{"compound": "monoclinic Ge2WO7(110)", "space_group": "C2", "method": "ML-DFT-r2SCAN", "ionization potential (IP) [eV]": 8.41}
{"compound": "Ca4Se3S", "space_group": "P4/mmm", "system": "(001) surface", "method": "ML-DFT-r2SCAN", "ionization potential (IP) [eV]": 5.03}
{"compound": "trigonal Ba3NiSn2O6(0001)", "space_group": "P-3m1", "method": "ML-DFT-r2SCAN", "ionization potential (IP) [eV]": 3.67}
{"compound": "monoclinic Rb4La2O5(11-1)", "space_group": "P2_1/m", "method": "ML-r2SCAN+rVV10", "ionization potential (IP) [eV]": 2.66}
{"compound": "orthorhombic Li2GeSeS2(100)", "space_group": "Cmc2_1", "method": "ML-r2SCAN+rVV10", "ionization potential (IP) [eV]": 6.05}
{"compound": "monoclinic Mg2(O2)F2(001)", "space_group": "C2/m", "method": "ML-DFT-r2SCAN", "ionization potential (IP) [eV]": 6.32}
{"compound": "monoclinic Li2W5S12(10-2)", "space_group": "P2", "method": "ML-DFT-r2SCAN", "ionization potential (IP) [eV]": 5.17}
{"compound": "triclinic Cs5Ag2TeS6(010)", "space_group": "P-1", "method": "ML-DFT-r2SCAN", "ionization potential (IP) [eV]": 3.11}
{"compound": "orthorhombic BaCu3NbO5(100)", "space_group": "P222_1", "method": "ML-DFT-r2SCAN", "ionization potential (IP) [eV]": 3.96}
{"compound": "hexagonal CuNbO3(0001)", "space_group": "P-6m2", "method": "ML-DFT-r2SCAN", "ionization potential (IP) [eV]": 5.49}
{"compound": "monoclinic Ca2LaTaO6(100)", "space_group": "C2/m", "method": "ML-DFT-r2SCAN", "ionization potential (IP) [eV]": 4.94}
{"compound": "tetragonal KBe2Al5S10(102)", "space_group": "P4_2/mmc", "method": "ML-DFT-r2SCAN", "ionization potential (IP) [eV]": 5.72}